Neural-network predictions for real and hypothetical materials (not calculations):

| formula | symmetry | system | theory | remark | result |
|---|---|---|---|---|---|
| U2Co2Ge2N | C2/m | - | ML-r2SCAN meta-GGA | - | shear elastic modulus 67 GPa |
| Sc2Sb3(100) surface | Fdd2 | - | ML-r2SCAN+rVV10 | - | work function 4.44 eV |
| β-Al0.5In0.5GaO3/β-AlInO3 on β-Ga2O3(001) | - | - | an ML model of a dielectric-dependent hybrid + SOC | this method failed a lab check | band offset CBM(β-AlInO3) − CBM(β-Al0.5In0.5GaO3) 0.17 eV |
| titanium monosilicide | Pnma | - | ML-r2SCAN meta-GGA | - | room-temperature resistivity 20.4 μΩ·cm |
| Gd2Mg2O5 | Pnnm | - | ML-r2SCAN meta-GGA | - | enthalpy of formation -3.29 eV atom⁻¹ |
| Mg3Pb2 | R-3c | (10-14) surface | ML-r2SCAN meta-GGA | - | γ_surf 0.49 J/m^2 |
| CaZn2N2 | P-3m1 | point defect Pd_Ca, under the most favorable growth conditions for the defect | ML-r2SCAN with HSE06 band edges | further charges may be stable | formation energy with the Fermi level at midgap 2.81 eV |
| C12H10CdN6O3 | P-1 | neutral point defect V_H, H-rich limit | ML-r2SCAN meta-GGA | - | E_f 2.01 eV |